| compound | space group | case | functional | remark | result |
|---|---|---|---|---|---|
| ScRh3/zinc selenide (001) | - | - | ML-r²SCAN | - | γ_int 0.0 J/m2 |
| Na3IO4(OH)2·2H2O | P2_1/c | at 300 K | ML-r²SCAN | - | isotopically pure κph 1.6 W/m-K |
| manganese titanate (01-12)/lead selenide (110) | - | - | ML-r2SCAN+rVV10 | this method failed a lab check | work of interfacial separation 0.6 J/m2 |
| marcasite-type OsTe2 | - | tellurium monovacancy (V_{Te}) | ML-r2SCAN with HSE06 band edges | further charges may be stable | (0/1−) acceptor level above the valence band 0.6 eV |
| Fe5Si3/silicon (100), with segregated Ca | - | - | ML-r2SCAN with HSE06 band edges | this method failed a lab check | electron injection barrier 0.3 eV |
| melt-quenched amorphous Ge–Sc–Al–O–N (21.2 at.% Ge, 12.7 at.% Sc, 4.6 at.% Al, 48 at.% O and 13.5 at.% N) | - | - | ML-r2SCAN with HSE06's shift | a learned potential made the glass; this method failed a lab check | predicted Tauc bandgap Eg 4.1 eV |
| Co3TlNa6K2I6Br12 | P2_1/c | - | ML-HSE06 | - | predicted electronic band gap 2.0 eV |
| yttrium (0001)/K-ended cubic perovskite-structured potassium magnesium fluoride (001) interface | - | - | ML-r2SCAN+rVV10 | this method failed a lab check | work of separation (WoS) 0.5 J/m2 |
| Li6Ag2Bi intermetallic | Imma | (112) slab | ML-r²SCAN | - | electron work function 3.2 eV |
| Bi4Se3S3 | Pmc2_1 | tin atom occupying a bismuth lattice site (Sn_{Bi}), in the growth that favours it most | ML-r2SCAN+rVV10 with HSE06 band edges | further charges may be stable | defect formation energy at mid-gap 0.5 eV |
| Pb3SiO6 | P1 | - | ML-r2SCAN+U | - | formation energy -1.8 eV/atom |
| zircon-type ZrSiO4 | - | niobium atom occupying a zirconium lattice site (Nb_{Zr}) | ML-r2SCAN with HSE06 band edges | further charges may be stable | (0/1−) acceptor level above the valence band 6.0 eV |